ML estimates for real and hypothetical materials (not calculations).

When a-GaGeSiTeSe (atomic ratio Ga:Ge:Si:Te:Se = 7:11:8:23:51) is calculated with an ML model of a learned potential, the density is 4.33 g/cm³.
When a-Si$_{24.4}$Mg$_{15.6}$O$_{51.7}$N$_{8.4}$ is calculated with an ML model of a learned potential, the density is 2.63 g/cm³.
When a-GeSiTe (atomic ratio Ge:Si:Te = 45:17:38) is calculated with an ML model of a learned potential, the density is 4.81 g/cm³.
When amorphous Ti57Y22Si21 oxide is calculated with an ML model of a learned potential, the density is 4.12 g/cm³.
We ran an ML model of a learned potential on amorphous Ge39Sb24Te37 and found that its density is 5.60 g/cm³.
We ran an ML model of a learned potential on Sr-Al-Si-O glass (cation ratio Sr:Al:Si = 51:27:22) and found that its density is 3.68 g/cm³.
We ran an ML model of a learned potential on a-GeTeS (atomic ratio Ge:Te:S = 24:20:56) and found that its density is 3.23 g/cm³.
We ran an ML model of a learned potential on amorphous Ge9Sb6Se85 and found that its density is 4.23 g/cm³.